Estimated by a model fitted to DFT

With ML-estimated r2SCAN, we obtain for migration of the Pt interstitial in ZrO₂ (P4₂/nmc, No. 137) (tetragonal, neutral charge state) a migration barrier of 1.44 eV.